Wherever a method is named below, the value is a machine-learned estimate of what it would give, not a calculation or measurement. Some random noise has been added.

Estimated Eb (energy released on pairing) for neutral defects for the Al–Cd complex (Al_Ge–Cd_Si) in zinc blende SiGe (F4̄3m, an ordered alloy) (surrogate HSE06 hybrid DFT): 0.5 eV.
With exchange and correlation described by surrogate r2SCAN meta-GGA, the relaxed adhesion energy (work per area to split the interface, minimized over which surface keeps the impurity) for the Ag(111)/ZrO2(001) (tetragonal zirconia structure) junction incorporating N at an areal density of 5.4 nm^-2 (remark: not checked against measurements) is about 0.1 J/m2.
In the surrogate HSE06 hybrid DFT description of the Hf(Ga)–v(In) center in CuAu-I ordered In0.5Ga0.5As (P-4m2, tetragonal, ordered mixed crystal), the Eb (neutral pair from neutral constituents, energy released on pairing) is 0.7 eV.
The surrogate r2SCAN meta-GGA prediction for the interfacial dopant segregation energy of interstitial Na at the SiGe(001) face beneath a layer of ScTaO4 (remark: an idealized interface; a learned potential made the glass) is about -3.14 eV.
When LaIr5 on Si(111) with interstitial vanadium at the interface (remark: an idealized interface) is treated with surrogate r2SCAN meta-GGA, the solute segregation energy (energy with the dopant at its preferred interface site less that with it in the semiconductor) is -1.90 eV.
For a film of Os(0001) on B-terminated TiB2(0001) (aluminium diboride type) with B at a coverage of 0.44 ML at the interface (remark: not checked against measurements), the relaxed separation work at the surrogate r2SCAN meta-GGA level of theory is 2.8 J/m2.
In the case of Sn(100) bonded to VC(110) (rock salt type) with 6.9 C atoms per square nanometre in between (remark: this method has passed no lab check, and failed one on pairs that react), the work of separation after relaxation from surrogate r²SCAN+rVV10 is 1.0 J/m2.
In the surrogate r²SCAN+rVV10 description of Cu(111) deposited over 6.8e14 C atoms per square centimetre on B-terminated MgB2(10-14) (aluminium diboride type) (remark: this method has passed no lab check, and failed one on pairs that react), the relaxed work of separation (impurity left on the energetically preferred surface) is about 1.8 J/m2.
Based on surrogate HSE06 hybrid DFT, the Eb for neutral pair from neutral constituents (positive if bound) for the O_Ge–Ptᵢ center in α-Ge is estimated at 2.0 eV.
The surrogate r2SCAN meta-GGA prediction for the bulk-to-interface transfer energy (dopant energy at the best interface site minus that in the semiconductor) of Ga at a site normally held by Si at an interface site in the SiO1.22N0.52/Si(001) stack (remark: an idealized interface; a learned potential made the glass) is about 0.0 eV.
[surrogate HSE06 hybrid DFT] The binding energy (positive if they attract) (between neutral defects) for N on Se's site next to interstitial Pd in 2H-WSe2 (P63/mmc) is 1.9 eV.
Surrogate r2SCAN meta-GGA puts the work of adhesion (energy per area to part the interface into relaxed surfaces, leaving the impurity where the energy is lower) for a layer of V(110) on a substrate of TeO2(101) (paratellurite type) with a sheet density of 1.3e15 B atoms per cm² sandwiched between them (remark: not checked against measurements) at about 3.02 J/m2.
If surrogate r²SCAN+rVV10 is used for B-terminated Ta2B(001) (CuAl2 type) covered first with O at 0.54 monolayer coverage and then with Cd(0001) (remark: this method has passed no lab check, and failed one on pairs that react), the resulting impurity-modified work of separation is 0.9 J/m2.
Evaluating the binding energy of the complex (neutral pair from neutral constituents, isolated defects minus complex) for a complex of S at a substitutional site and an interstitial Zn atom in diamond cubic silicon with surrogate HSE06 hybrid DFT gives about 1.5 eV.
With exchange and correlation described by surrogate r2SCAN meta-GGA, the dopant segregation energy (positive if the dopant prefers the semiconductor interior to every interface site) for Ta at an interstitial site at the SiGe(001) face beneath a layer of Dy2O3 (remark: an idealized interface; a learned potential made the glass) is -7.2 eV.
The relaxed separation energy per unit area for Fe(110) on Sc2O3(110) (bixbyite type) with F at 2/3 monolayer coverage where the two meet (remark: this method failed a lab check: a work of adhesion's change between two substrates), according to surrogate r²SCAN+rVV10, is 0.73 J/m2.
